Sr₂YHf₂Ge₃As₆ (P2₁/m, no. 11) / ML-r²SCAN / real part of the dielectric function at 633 nm 10.0